Estimated by a model fitted to DFT

GeO2 in P42/mnm, B migration by the interstitial mechanism, rutile, charge +1 by ML-r2SCAN → long-range migration barrier 1.46 eV